Machine-learning estimates, not calculations

Task: estimate the surrogate r2SCAN result for H_i migration in hexagonal gallium(III) nitride [P63mc, No. 186] (wurtzite, q=-1).
Answer: migration barrier 1.65 eV

Q: What does surrogate r2SCAN give for N_i migration in rhombohedral LAO [R-3c, No. 167] (rhombohedral, q=+3)?
A: The migration barrier is 0.91 eV.

Task: estimate the surrogate r2SCAN result for Ba migration by the interstitial mechanism in GaAs [F-43m] (zinc-blende, charge +2).
Answer: migration barrier 1.3 eV

Q: What does surrogate HSE06 give for B migration by the vacancy mechanism in GaSb [F-43m] (zinc-blende, on Ga's site, paired with a vacancy of Ga, charge +1)?
A: The migration barrier is 2.12 eV.

Task: estimate the estimated r2SCAN result for B_i migration in monoclinic HZO [Pc, No. 7] (ordered ferroelectric, q=+1).
Answer: migration barrier 1.35 eV

Task: estimate the estimated r2SCAN result for B_i migration in hexagonal beryllia [P63mc, No. 186] (wurtzite, q=+1).
Answer: migration barrier 1.13 eV

Q: What does surrogate r2SCAN give for Sr_i migration in orthorhombic yttrium trifluoride [Pnma, No. 62] (orthorhombic, q=+2)?
A: The migration barrier is 1.59 eV.

Q: What does ML-predicted r2SCAN give for Co migration by the interstitial mechanism in GeO2 [P3121] (α-quartz, charge +3)?
A: The migration barrier is 0.54 eV.

Task: estimate the surrogate r2SCAN result for Fe migration by the interstitial mechanism in ZnO [P63mc] (wurtzite, charge +3).
Answer: migration barrier 0.82 eV

Task: estimate the ML-predicted HSE06 result for Ti_i migration in orthorhombic hafnia [Pca21, No. 29] (polar orthorhombic, q=+1).
Answer: migration barrier 2.81 eV

Q: What does ML-predicted r2SCAN give for Sb migration by the interstitial mechanism in SnO2 [P42/mnm] (rutile, charge +1)?
A: The migration barrier is 0.69 eV.

Task: estimate the ML-estimated HSE06 result for interstitial vanadium diffusion in cubic copper(I) oxide [Pn-3m, No. 224] (cuprite, q=+2).
Answer: migration barrier 0.72 eV